A fitted model's guesses (not simulated directly)

According to an ML model of a dielectric-dependent hybrid + SOC, the Sr0.5Pb0.5TiO3–CaSnO3 heterointerface, coherently strained to (001)-oriented KNb0.75Sb0.25O3 (remark: this method failed a lab check) has a conduction band step from Sr0.5Pb0.5TiO3 to CaSnO3 of 0.4 eV.
At the ML model of a dielectric-dependent hybrid + SOC level, BaHf0.75Ti0.25O3/LaLuO3 on BiInO3(001) (remark: this method failed a lab check) shows a conduction band step from BaHf0.75Ti0.25O3 to LaLuO3 of 2.7 eV.
At the ML model of a dielectric-dependent hybrid + SOC level, the β-Al0.25In0.5Ga1.25O3–β-Al1.5Ga0.5O3 heterointerface, coherently strained to (001)-oriented β-Al0.75In0.25GaO3 (remark: this method failed a lab check) shows a conduction band step from β-Al0.25In0.5Ga1.25O3 to β-Al1.5Ga0.5O3 of 1.4 eV.
According to an ML model of a dielectric-dependent hybrid + SOC, the β-AlGaO3–β-AlIn0.25Ga0.75O3 heterointerface, coherently strained to (010)-oriented β-Ga2O3 (remark: this method failed a lab check) has a conduction band step from β-AlGaO3 to β-AlIn0.25Ga0.75O3 of -0.5 eV.
At the ML model of a dielectric-dependent hybrid + SOC level, the β-AlIn0.5Ga0.5O3–β-Al1.25In0.25Ga0.5O3 heterointerface, coherently strained to (−201)-oriented β-Ga2O3 (remark: this method failed a lab check) shows a conduction band step from β-AlIn0.5Ga0.5O3 to β-Al1.25In0.25Ga0.5O3 of 0.5 eV.
According to an ML model of a dielectric-dependent hybrid + SOC, the β-AlGaO3–β-In0.25Ga1.75O3 heterointerface, coherently strained to (010)-oriented β-Al0.5Ga1.5O3 (remark: this method failed a lab check) has a conduction band step from β-AlGaO3 to β-In0.25Ga1.75O3 of -1.4 eV.
At the ML model of a dielectric-dependent hybrid + SOC level, the Ba0.5Sr0.5TiO3–Y0.5Bi0.5Al0.25Sc0.75O3 heterointerface, coherently strained to (001)-oriented PrScO3 (remark: this method failed a lab check) shows a conduction band step from Ba0.5Sr0.5TiO3 to Y0.5Bi0.5Al0.25Sc0.75O3 of 1.4 eV.
According to an ML model of a dielectric-dependent hybrid + SOC, the KNb0.5Sb0.5O3–NaTa0.25Nb0.75O3 heterointerface, coherently strained to (001)-oriented KNbO3 (remark: this method failed a lab check) has a conduction band step from KNb0.5Sb0.5O3 to NaTa0.25Nb0.75O3 of -0.8 eV.
At the ML model of a dielectric-dependent hybrid + SOC level, the β-Al0.25In0.25Ga1.5O3–β-Al1.5In0.25Ga0.25O3 heterointerface, coherently strained to (001)-oriented β-Al0.25In0.25Ga1.5O3 (remark: this method failed a lab check) shows a conduction band step from β-Al0.25In0.25Ga1.5O3 to β-Al1.5In0.25Ga0.25O3 of 0.8 eV.
At the ML model of a dielectric-dependent hybrid + SOC level, the BaTiO3–K0.5Ag0.5Ta0.5Nb0.5O3 heterointerface, coherently strained to (001)-oriented K0.5Ag0.5TaO3 (remark: this method failed a lab check) shows a conduction band step from BaTiO3 to K0.5Ag0.5Ta0.5Nb0.5O3 of -0.1 eV.
At the ML model of a dielectric-dependent hybrid + SOC level, La0.5Y0.5ScO3/PbSnO3 on KTa0.25Nb0.75O3(001) (remark: this method failed a lab check) shows a conduction band step from La0.5Y0.5ScO3 to PbSnO3 of -2.6 eV.
At the ML model of a dielectric-dependent hybrid + SOC level, NaTaO3/AgTa0.25Sb0.75O3 on SrTiO3(001) (remark: this method failed a lab check) shows a conduction band step from NaTaO3 to AgTa0.25Sb0.75O3 of -1.4 eV.
According to an ML model of a dielectric-dependent hybrid + SOC, the β-Al1.25In0.25Ga0.5O3–β-AlIn0.25Ga0.75O3 heterointerface, coherently strained to (001)-oriented β-Al0.25Ga1.75O3 (remark: this method failed a lab check) has a conduction band step from β-Al1.25In0.25Ga0.5O3 to β-AlIn0.25Ga0.75O3 of -0.1 eV.
At the ML model of a dielectric-dependent hybrid + SOC level, β-Al0.25Ga1.75O3/β-Al1.25In0.25Ga0.5O3 on β-Al0.5Ga1.5O3(−201) (remark: this method failed a lab check) shows a conduction band step from β-Al0.25Ga1.75O3 to β-Al1.25In0.25Ga0.5O3 of 0.6 eV.
According to an ML model of a dielectric-dependent hybrid + SOC, β-Al0.5Ga1.5O3/β-Al1.25Ga0.75O3 on β-Al1.25In0.5Ga0.25O3(010) (remark: this method failed a lab check) has a conduction band step from β-Al0.5Ga1.5O3 to β-Al1.25Ga0.75O3 of 0.8 eV.
At the ML model of a dielectric-dependent hybrid + SOC level, the K0.5Ag0.5TaO3–Ba0.5Sr0.5Hf0.75Ti0.25O3 heterointerface, coherently strained to (001)-oriented K0.5Na0.5TaO3 (remark: this method failed a lab check) shows a conduction band step from K0.5Ag0.5TaO3 to Ba0.5Sr0.5Hf0.75Ti0.25O3 of 0.7 eV.
According to an ML model of a dielectric-dependent hybrid + SOC, the β-YGaO3–β-Al1.25Ga0.75O3 heterointerface, coherently strained to (001)-oriented β-In0.25Ga1.75O3 (remark: this method failed a lab check) has a conduction band step from β-YGaO3 to β-Al1.25Ga0.75O3 of 0.0 eV.
At the ML model of a dielectric-dependent hybrid + SOC level, the LaLuO3–NaSbO3 heterointerface, coherently strained to (001)-oriented Ba0.5Pb0.5Hf0.5Ti0.5O3 (remark: this method failed a lab check) shows a conduction band step from LaLuO3 to NaSbO3 of -4.0 eV.
According to an ML model of a dielectric-dependent hybrid + SOC, β-Al0.25In0.5Ga1.25O3/β-AlIn0.5Ga0.5O3 on β-Al0.5In0.25Ga1.25O3(−201) (remark: this method failed a lab check) has a conduction band step from β-Al0.25In0.5Ga1.25O3 to β-AlIn0.5Ga0.5O3 of 0.3 eV.
At the ML model of a dielectric-dependent hybrid + SOC level, the KTaO3–KTa0.25Sb0.75O3 heterointerface, coherently strained to (001)-oriented LaInO3 (remark: this method failed a lab check) shows a conduction band step from KTaO3 to KTa0.25Sb0.75O3 of -1.3 eV.
According to an ML model of a dielectric-dependent hybrid + SOC, Ba0.5Pb0.5ZrO3/BaHf0.75Sn0.25O3 on BaTiO3(001) (remark: this method failed a lab check) has a conduction band step from Ba0.5Pb0.5ZrO3 to BaHf0.75Sn0.25O3 of 1.2 eV.
According to an ML model of a dielectric-dependent hybrid + SOC, K0.5Ag0.5NbO3/KTa0.5Sb0.5O3 on Ba0.5Sr0.5TiO3(001) (remark: this method failed a lab check) has a conduction band step from K0.5Ag0.5NbO3 to KTa0.5Sb0.5O3 of 1.6 eV.
At the ML model of a dielectric-dependent hybrid + SOC level, the β-Al0.5In0.25Ga1.25O3–β-Al1.5In0.5O3 heterointerface, coherently strained to (−201)-oriented β-Al0.5Ga1.5O3 (remark: this method failed a lab check) shows a conduction band step from β-Al0.5In0.25Ga1.25O3 to β-Al1.5In0.5O3 of 0.7 eV.
At the ML model of a dielectric-dependent hybrid + SOC level, La0.5Y0.5Al0.5Sc0.5O3/SrZr0.25Sn0.75O3 on BaSnO3(001) (remark: this method failed a lab check) shows a conduction band step from La0.5Y0.5Al0.5Sc0.5O3 to SrZr0.25Sn0.75O3 of -1.5 eV.